Estimated by a model fitted to DFT

[ML-estimated r2SCAN+rVV10] Fm-3m Cs₂GeF₆(111)/R-3 CaSnO₃(0001) junction: work of separation W_sep = 0.46 J m-2
[ML-estimated r2SCAN+rVV10] Pm-3m FeRh(100)/I-43d Bi₄Ge₃O₁₂(100) junction (remark: this method failed a lab check: work of separation): work of separation W_sep = 2.26 J m-2
[ML-estimated r2SCAN+rVV10] Pm-3m MgAu(110)/P4/mmm NbIr(101) junction: work of separation W_sep = 2.95 J m-2
[ML-estimated r2SCAN+rVV10] Fm-3m ScSe(100)/Fm-3m PbS(100) junction (remark: this method failed a lab check: work of separation): work of separation W_sep = 0.44 J m-2
[ML-estimated r2SCAN+rVV10] I4/mmm In(001)/Fm-3m NbC(100) junction: work of separation W_sep = 1.21 J m-2
[ML-estimated r2SCAN+rVV10] I4/m Nb₄N₅(100)/P6₃/m PrBr₃(11-20) junction (remark: this method failed a lab check: work of separation): work of separation W_sep = 0.73 J m-2
[ML-estimated r2SCAN+rVV10] Pnma TiSi(001) on Pnma Cr3C2(101): work of separation W_sep = 3.68 J m-2
[ML-estimated r2SCAN+rVV10] P21/c Pt5Se4(001) on Pnma LaScO3(001) (remark: this method failed a lab check: work of separation): work of separation W_sep = 0.87 J m-2
[ML-estimated r2SCAN+rVV10] P6₃/mmc V₂AlC(0001)/Cmcm NiB(010) junction: work of separation W_sep = 4.65 J m-2
[ML-estimated r2SCAN+rVV10] Fm-3m LaSe(100)/F-43m CdS(110) junction (remark: this method failed a lab check: work of separation): work of separation W_sep = 1.04 J m-2
[ML-estimated r2SCAN+rVV10] P4/mmm PdHg(101)/P6₃mc AlN(10-10) junction (remark: this method failed a lab check: work of separation): work of separation W_sep = 1.79 J m-2
[ML-estimated r2SCAN+rVV10] P4₂/n Zr₃Si(110)/P6₃/mcm Zr₅Ge₃(10-10) junction: work of separation W_sep = 3.69 J m-2
[ML-estimated r2SCAN+rVV10] I4/mcm Ta₅Si₃(101)/Cmcm YGe(001) junction: work of separation W_sep = 2.7 J m-2
[ML-estimated r2SCAN+rVV10] Cmc2₁ K₂S₃(100)/Pm-3m CsCl(110) junction: work of separation W_sep = 0.31 J m-2
[ML-estimated r2SCAN+rVV10] R-3m As(0001) on P63/mmc Ti2GaC(0001): work of separation W_sep = 2.82 J m-2
[ML-estimated r2SCAN+rVV10] I-42m Ag₂ZnSnS₄(001)/Fm-3m BaO(100) junction: work of separation W_sep = 0.84 J m-2
[ML-estimated r2SCAN+rVV10] Pm-3m LaPd3(110) on Pm-3m PdCu3(110): work of separation W_sep = 3.11 J m-2
[ML-estimated r2SCAN+rVV10] Pb(001)–LaAlO₃(10−10) interface (remark: this method failed a lab check: a work of adhesion's change between two substrates): work of separation W_sep = 0.49 J m-2
[ML-estimated r2SCAN+rVV10] Fm-3m Al(100) on Pmmn RuB2(110): work of separation W_sep = 2.98 J m-2
[ML-estimated r2SCAN+rVV10] Fm-3m YSe(100) on R-3m Al4C3(0001) (remark: this method failed a lab check: work of separation): work of separation W_sep = 0.63 J m-2
[ML-estimated r2SCAN+rVV10] P-6m2 NbN(10-10)/Cmce CoGe₂(110) junction: work of separation W_sep = 2.09 J m-2
[ML-estimated r2SCAN+rVV10] Fddd TiGe₂(010)/I-42d AgInSe₂(110) junction (remark: this method failed a lab check: work of separation): work of separation W_sep = 0.97 J m-2
[ML-estimated r2SCAN+rVV10] P6/mmm YCu₅(0001)/Fm-3m BaF₂(111) junction (remark: this method failed a lab check: work of separation): work of separation W_sep = 0.81 J m-2
[ML-estimated r2SCAN+rVV10] I4₁md NbP(101)/P-62m Pd₂Ge(11-21) junction: work of separation W_sep = 2.71 J m-2